Machine-learning estimates, not calculations

- Ta2Se3(10-1)/WB(001) interface: surrogate r2SCAN+rVV10 ideal work of separation (W_sep) 1 J/m^2
- YbIn(100)/LaSeF(10-14) interface: surrogate r2SCAN+rVV10 (remark: this method failed a lab check: work of separation) ideal work of separation (W_sep) 1.38 J/m^2
- TiH2(101)/ZnGa2Se4(001) interface: surrogate r2SCAN+rVV10 (remark: this method failed a lab check: work of separation) ideal work of separation (W_sep) 1.09 J/m^2
- Zr5Al3C(10-10)/KNbO3(010) interface: surrogate r2SCAN+rVV10 (remark: this method failed a lab check: work of separation) ideal work of separation (W_sep) 1.77 J/m^2
- Fm-3m Co2FeAl(110) on P4/mmm MnPd(110): surrogate r2SCAN+rVV10 ideal work of separation (W_sep) 3.79 J/m^2
- C2/c Pd5B2(201) on Fd-3m YNi2(111): surrogate r2SCAN+rVV10 ideal work of separation (W_sep) 3.79 J/m^2
- Pm-3n V3Si(100) on P42/mnm IrO2(100): surrogate r2SCAN+rVV10 ideal work of separation (W_sep) 5.5 J/m^2
- Ag3PSe4(010)/Sr4As2O(110) interface: surrogate r2SCAN+rVV10 ideal work of separation (W_sep) 0.71 J/m^2
- Fddd TiSi2(001) on R-3 CaSnO3(01-12): surrogate r2SCAN+rVV10 (remark: this method failed a lab check: work of separation) ideal work of separation (W_sep) 1.74 J/m^2
- BaPdS2(110)/hexagonal MoS2(0001) interface: surrogate r2SCAN+rVV10 ideal work of separation (W_sep) 0.41 J/m^2
- LaNi2(110)/Si2N2O(110) interface: surrogate r2SCAN+rVV10 (remark: this method failed a lab check: work of separation) ideal work of separation (W_sep) 2.86 J/m^2
- Ir(111) coating on Mo2C(101): surrogate r2SCAN+rVV10 (remark: this method has passed no lab check, and failed one on pairs that react) separation work 4.46 J/m^2
- P42/mnm V8N(110) on Im-3m V(100): surrogate r2SCAN+rVV10 ideal work of separation (W_sep) 5.28 J/m^2
- P-421c Pd4S(100) on I41/amd YPO4(110): surrogate r2SCAN+rVV10 (remark: this method failed a lab check: work of separation) ideal work of separation (W_sep) 0.84 J/m^2
- Mo(110) coating on MoSi2(001): surrogate r2SCAN+rVV10 (remark: this method has passed no lab check, and failed one on pairs that react) separation work 4.68 J/m^2
- Th(100)/TiCoSb(100) interface: surrogate r2SCAN+rVV10 (remark: this method failed a lab check: work of separation) ideal work of separation (W_sep) 2.52 J/m^2